Hf34Te46Se20 glass was studied in ML-r²SCAN+rVV10 (remark: a learned potential made the glass), where its density equals 7.79 g/cm³.